Estimates, from a fitted model

# ML-estimated bulk modulus [GPa]; ML-estimated volume per atom [Å³/atom]; ML-estimated total thermal conductivity [W/(cm K)]
Ga1 O3 Sc1 is 200 10.99 0.12
Sb1.59Cr0.41Te3 (R-3m) is 37 30.3 0.009
Fe6 La2 Ni6 Zn5 is 110 14.66 0.13
Ni2 Sn1 is 160 13.53 0.30
Ba1 P4 Se2 is 26 25.4 0.015
Fe4Ir is 170 12.67 0.28
Fe2(SO3)3 is 41 12.93 0.028
Mg1.98Li0.02Ge0.84Sn0.16 is 52 22.3 0.038
B1 Se1 is 41 16.40 0.8
Cu3Cr is 120 12.53 0.41
Ge4 Hg6 O13 Pb2 is 58 16.29 0.012
As11 Cd15 K3 is 41 25.7 0.014
Te5 Tl2 is 20 33.8 0.0053
P1 Se1 Ta1 is 130 17.91 0.067
CdC2 is 77 14.55 0.14
Mg1 Nd1 Tl1 is 56 26.6 0.019
Cu1 Ir2 Sm1 is 160 17.17 0.19
B6 Er1 Os3 is 300 10.42 0.15
Ta0.4Mn0.6B is 260 9.51 0.27
Ni4 Sb12 Sc1 is 90 22.2 0.12
H1 La1 (Cccm, no. 66) is 50 20.3 0.26
Bi$_{0.9}$Te$_3$Pb$_{0.1}$ is 33 33.3 0.016
Cr1 S3 Tb1 is 100 18.29 0.020
Na6HgCl8 is 22 23.9 0.010
Tb2CF2 is 100 15.05 0.038
La$_2$Se$_{0.05}$S$_{2.95}$ (Pnma, no. 62) is 74 25.2 0.016
Dy2 K2 O10 Pb1 Ti2 is 120 13.41 0.015
B$_{0.98}$K$_{0.02}$N is 180 8.16 1.9
Se4 Si24 is 69 20.3 0.09
Br2 O4 Sr5 is 61 21.5 0.024
Al1 C2 O1 (P6$_3$/mmc, no. 194) is 140 10.07 0.33
Bi2 O7 Pb2 is 130 14.48 0.017